Estimated by a model fitted to DFT

| Compound | Theory | Remark | Work of separation W_sep [J/m^2] |
|---|---|---|---|
| trigonal Pr2O3(0001) on top of cubic GaAs(111)B | ML-estimated r2SCAN+rVV10 | - | 1.17 |
| TiO2(110) [P42/mnm] on top of cubic ZnSe2(110) | ML-estimated r2SCAN+rVV10 | - | 0.81 |
| Os(0001) on BaF2(111) (fluorite structure) | ML-estimated r2SCAN+rVV10 | this method failed a lab check: a work of adhesion's change between two substrates | 0.67 |
| rhombohedral NiS(02-21) on top of trigonal Ge2As2Te5(0001) | ML-estimated r2SCAN+rVV10 | this method failed a lab check: work of separation | 0.55 |
| rhombohedral HgIn(01-12) on top of hexagonal Pm(0001) | ML-estimated r2SCAN+rVV10 | - | 2.16 |
| hexagonal CdS(10-10) on top of monoclinic CuNbO3(110) | ML-estimated r2SCAN+rVV10 | - | 0.67 |
| hexagonal Sc5Si3(0001) on top of cubic SnTe(111) | ML-estimated r2SCAN+rVV10 | this method failed a lab check: work of separation | 2.09 |
| cubic MgAu(110) on top of orthorhombic BiVO4(010) | ML-estimated r2SCAN+rVV10 | this method failed a lab check: work of separation | 1.11 |
| Pd(001)–Ta2Si(101) interface | ML-estimated r2SCAN+rVV10 | this method has passed no lab check, and failed one on pairs that react | 4.56 |
| hexagonal Ni3N(10-11) on top of body-centered tetragonal In(101) | ML-estimated r2SCAN+rVV10 | - | 3.2 |
| P4/mmm NbIr(110) on Aem2 Bi2TeO5(100) | ML-estimated r2SCAN+rVV10 | this method failed a lab check: work of separation | 2.18 |
| bcc Ta(110) on top of monoclinic ZnSiO3(100) | ML-estimated r2SCAN+rVV10 | this method failed a lab check: work of separation | 2.1 |
| P-3m1 BaMg2P2(0001) on I4/mcm TlInTe2(100) | ML-estimated r2SCAN+rVV10 | - | 0.45 |
| cubic HfRu(100) on top of fcc Ag(100) | ML-estimated r2SCAN+rVV10 | - | 3 |
| cubic RuAl(100) on top of trigonal Co2AlSi2(0001) | ML-estimated r2SCAN+rVV10 | - | 5.36 |
| P6422 TaSi2(0001) on P212121 As2O5(110) | ML-estimated r2SCAN+rVV10 | this method failed a lab check: work of separation | 2.96 |